Rb2CaPbSb2 (P1)
functional: ML-HSE06
predicted energy band gap: 0.95 eV